{"compound": "OsSbSe", "space_group": "No. 229", "method": "ML-DFT-r2SCAN", "high-frequency dielectric constant ε_∞": 17.7}
{"compound": "Rb2BeBr3Cl", "space_group": "No. 1", "method": "ML-r2SCAN and r2SCAN+rVV10", "high-frequency dielectric constant ε_∞": 2.64}
{"compound": "LaNdO2(O2)", "space_group": "No. 8", "method": "ML-r2SCAN0", "high-frequency dielectric constant ε_∞": 3.59}
{"compound": "RaAl4Se7", "space_group": "No. 7", "method": "ML-DFT-HSE06", "high-frequency dielectric constant ε_∞": 5.10}
{"compound": "Ba2BiSbO6", "space_group": "R-3", "method": "ML-r2SCANh", "high-frequency dielectric constant ε_∞": 4.66}
{"compound": "tarapacaite (dipotassium chromate)", "method": "ML-DFT-r2SCAN", "high-frequency dielectric constant ε_∞": 2.73}
{"compound": "Rb2PdBr2Cl2", "space_group": "No. 65", "method": "ML-DFT-r2SCAN", "ion-clamped dielectric constant (r²SCAN)": 2.94}
{"compound": "CZSiS", "space_group": "No. 63", "method": "ML-DFT-HSE06", "high-frequency dielectric constant ε_∞": 6.04}